Approximate values: calculated results with some random noise added.

The approximate HSE06 value of the metastable donor level (1+/0) above Ev for interstitial H next to interstitial O in InGaZnO4 (P2/m, an ordered alloy) is 2.65 eV.
If approximate HSE06 is used for a nearest-neighbor C_O–Liᵢ pair in m-HfO₂, the resulting metastable transition level (4+/3+) above Ev is 2.35 eV.
The approximate HSE06 metastable double acceptor level (1-/2-) above Ev for a nearest-neighbor Zn_Ga–v_Ga pair in GaSb-I is 0.19 eV.
Result for a nearest-neighbor v_O–Hᵢ pair in hexagonal La₂O₃ (P-3m1) (remark: the atom fills the vacancy), approximate HSE06 level, metastable acceptor level (0/1-) above Ev: 5.4 eV.
The approximate HSE06 prediction for the metastable donor level (1+/0) above Ev of a nearest-neighbor Al_Sn–Ga_Sn pair in tetragonal rutile SnO₂ (remark: the host may rearrange around Al_Sn–Ga_Sn(+1); a lower state of Al_Sn–Ga_Sn(+1) may be missing; the host may rearrange around Al_Sn–Ga_Sn(0)) is about 1.09 eV.
The predicted metastable transition level (7+/6+) above Ev for C on O's site next to Hf on In's site in bixbyite In2O3 (Ia-3) (remark: C_O–Hf_In(+7) may not be converged), using approximate r2SCAN, is about 0.73 eV.
Here the metastable triple acceptor level (2-/3-) above Ev for a nearest-neighbor P_Si–v_Si pair in alpha-quartz SiO₂ (P3₂21) (remark: P_Si–v_Si(-3) may not be converged) is given by approximate HSE06 as about 5.8 eV.
Entry for a nearest-neighbor Fᵢ–Fᵢ pair in 4H-SiC (remark: the host may rearrange around F_i–F_i(+2)): approximate HSE06 metastable double donor level (2+/1+) above Ev = 0.61 eV.
What does approximate r2SCAN give for the metastable double acceptor level (1-/2-) above Ev of a nearest-neighbor C_O–Sc_Zr pair in monoclinic ZrO₂? 2.92 eV.
For F on O's site next to a vacancy of Si in ZrSiO4 (I41/amd) (remark: F_O–v_Si can rearrange into a lower defect), approximate HSE06 gives the metastable double acceptor level (1-/2-) above Ev as about 2.74 eV.
Note on a nearest-neighbor N_O–N_O pair in monoclinic ZrO₂ (P2₁/c): metastable donor level (1+/0) above Ev with approximate r2SCAN is about 1.7 eV.
